Machine-learning estimates, not calculations

P42/mnm RuO2(110) on P4132 Ta3Al2C(100) / ML-predicted r2SCAN+rVV10 / work of separation 4.4 J/m²